Task: estimate the ML-r²SCAN+rVV10 and r²SCAN result for C7H9ClN4O4S (P-1).
Answer: sum of infrared (IR) band intensities 10753 km/mol